Estimates, from a fitted model

# ML-estimated band gap [eV]
As1 Eu1 O8 V2 [I4$_{1}$/amd, no. 141] 2.44
Al6 C4 Ca3 I2 N2 2.05
Ag$_{0.176}$Cu$_{0.704}$Ga$_{0.815}$Ge$_{0.17}$S$_{2}$ 2.21
Nd1 O3 Pr1 4.58
In4 S7 Sn1 [Pmn2$_{1}$, no. 31] 1.99
K$_{0.4}$Na$_{0.6}$TmTe$_{2}$ 2.21
KN$_{0.8}$C$_{0.2}$ 2.33
Se$_{1.85}$S$_{0.15}$Pd 0.63
Yb1.5Sb0.5YO4Cl 3.19
Ge2 Mg1 Na2 S6 2.98
BP$_{0.1}$Sb$_{0.9}$ 1.44
Al$_{0.08}$In$_{0.92}$CuSe$_{2}$ [I$\bar{4}$2d, no. 122] 1.08
LiMn0.7Zn0.3VF6 3.54
LiEuTe2 1.05
SrLiBi$_{0.6}$Sb$_{0.4}$S$_{3}$ 1.51
Rb2Zn3Se4 3.04
K2ZnO2 3.73
Rb$_{0.98}$Tl$_{0.02}$Cu$_{2}$TaTe$_{4}$ 1.41
Cs2Ce(PO4)2 2.71
Nd2 P8 S23 2.86
C1 F1 Ge1 O3 5.26
YbO$_{0.4}$S$_{0.6}$ 0.71
Ge2CN4 3.94
Cr4 Eu3 Se9 0.99